All results below come from a machine-learned surrogate that estimates what the named method would give; none is a calculation or measurement. Some random noise has been added.

Modelling the PtGe2/Si(001) interface with the Ge_Si substitutional defect (remark: an idealized interface) with surrogate r2SCAN, one finds that the bulk-to-interface segregation energy is 0.1 eV.
At the surrogate r2SCAN level, the segregation energy for interstitial Nb at the interface of Ge(110) with an overlayer of Ti (remark: an idealized interface) is -3.43 eV.
Turning to an extra N atom between lattice sites at the SiGe(110) face beneath a layer of GdSi (FeB type) (remark: an idealized interface), the surrogate r2SCAN segregation energy (dopant energy at the best interface site minus that inside the semiconductor) amounts to about -4.3 eV.
Turning to Mo3Si (A15) on Si(110) with Bi on a host lattice site at the interface (remark: an idealized interface), the surrogate r2SCAN segregation energy per atom (most stable interface position minus a position inside the semiconductor) amounts to -1.2 eV.
The surrogate r2SCAN functional places the solute segregation energy (energy with the dopant at its preferred interface site less that with it in the semiconductor) for a single Mg atom replacing Ge at an interface site in the YPt3/Ge(001) stack (remark: an idealized interface) at -0.5 eV.
In this work, the solute segregation energy (energy with the dopant at its preferred interface site less that with it in the semiconductor) for the Pd_i defect at the amorphous Y0.8Sr0.2O1.4/Si(001) interface (remark: an idealized interface; a learned potential made the glass) at the surrogate r2SCAN level is 0.0 eV.
Based on surrogate r2SCAN, the energy of segregation (dopant at the optimal interface site minus dopant in the semiconductor) for the Te_Si substitutional defect at an interface site in the Lu/Si(001) stack (remark: an idealized interface) is estimated at -2.5 eV.
Surrogate r2SCAN predicts the solute segregation energy (energy with the dopant at its preferred interface site less that with it in the semiconductor) for an extra Mn atom between lattice sites placed at the Pt2Ga3-on-Si(111) interface (remark: an idealized interface) to be -1.7 eV.
This section concerns the Ni interstitial at the junction of WGe2 and Si(001) (remark: an idealized interface), whose segregation energy (negative when the best interface site is more stable than a site inside the semiconductor) in surrogate r2SCAN is -1.3 eV.
For one H atom in an interstitial position in the interfacial region of Bi/Si(111) (remark: an idealized interface), we find the surrogate r2SCAN interfacial segregation energy to be about -0.7 eV.
Turning to a single Zn interstitial at an interface site in the Os/Si(111) stack (remark: an idealized interface), the surrogate r2SCAN best-site segregation energy (interface minus semiconductor interior) amounts to about -1.5 eV.
We consider N substituting for Si at an interface site in the Hf3Si2 (U3Si2 type)/Si(001) stack (remark: an idealized interface), for which the surrogate r2SCAN segregation energy (final minus initial energy as the dopant leaves the semiconductor interior for the best interface site) is -4.2 eV.
At the surrogate r2SCAN level, the segregation energy (final minus initial energy as the dopant leaves the semiconductor interior for the best interface site) for substitutional Bi at the interface that Ge(111) forms with MoAl5 (relaxed from COD 1522874) (remark: an idealized interface) is -1.6 eV.
The short answer is that the surrogate r2SCAN minimum segregation energy (interface minus semiconductor interior, at the most favourable site) for the TaNi2/Si(111) heterointerface hosting the Mo_i defect (remark: an idealized interface) is -2.1 eV.
What does surrogate r2SCAN give for the segregation energy per dopant atom of a single Zn interstitial at the Eu/Ge(001) interface (remark: an idealized interface)? -3.5 eV.
Within surrogate r2SCAN, the best-site segregation energy (interface minus semiconductor interior) for an interface between amorphous Ga0.7La0.3O1.5 and Si(001) containing In on the Si sublattice (remark: an idealized interface; a learned potential made the glass) comes to 0.0 eV.
Surrogate r2SCAN puts the interfacial segregation energy for the Nb3Pt/Si(001) interface with an interstitial Fe atom (remark: an idealized interface) at about -2.22 eV.
